ML estimates for known or invented materials (not simulated directly).

[ML-DFT (r2SCAN)] Mg2Ga6Sn (101) (Imm2, no. 44): specific surface energy = 0.6 J m⁻²
[an ML model of the study of adsorption in HSE06 (starting from r2SCAN's structures)] Sc3Ni2Hg3 (P-62m), (11-20) surface: HSE06 adsorption energy of OH = -2.0 eV
[ML-r2SCAN with HSE06 band edges] trirutile-type MgTa2O6, Al_Mg (remark: further charges may be stable): donor level (0/1+) above E_v = 3.9 eV
[ML-DFT (r2SCAN)] NaMnZrS3 (Cmcm), neutral S vacancy, S-rich: formation energy E_f = 3.4 eV
[ML-r2SCAN+rVV10] 1L α-In2Se3 (tetrahedral In down) in contact with Co(10-10): unrelaxed work of adhesion = 3.0 J m⁻²
[ML-r2SCANh] GdC6N9 (Cmcm, no. 63): E_form = 0.0 eV per atom
[ML-DFT (r2SCAN)] amorphous Hf53Nb24Si15Y8 oxide (remark: a learned potential made the glass): ε(0) = 17
[ML-DFT (r2SCAN)] Cs2KLaCl3F3 (P-1, no. 2): effective hole mass = 11 m₀